Estimates, from a fitted model

Near room temperature, the ML-estimated band gap energy of Zn0.63Hg0.37Se is 1.7 electron volts.

Near room temperature, the ML-estimated band gap energy of Ge0.8Sn0.2Se is 1.0 electron volts.

Near room temperature, the ML-estimated band gap energy of BiAlFe2O6 is 2.3 electron volts.

Near room temperature, the ML-estimated band gap energy of CsSnCl<sub>2.6</sub>Br<sub>0.4</sub> is 2.0 electron volts.

Near room temperature, the ML-estimated band gap energy of YbBa1.75Sr0.25Bi2 is 0.9 electron volts.

Near room temperature, the ML-estimated band gap energy of Ag<sub>0.8</sub>K<sub>0.2</sub>GaGeTe<sub>4</sub> is 1.8 electron volts.

Near room temperature, the ML-estimated band gap energy of Cs2Ge(PSe3)2 is 1.8 electron volts.

Near room temperature, the ML-estimated band gap energy of NdH1.5Li1.5O3 (P63/m) is 5.5 electron volts.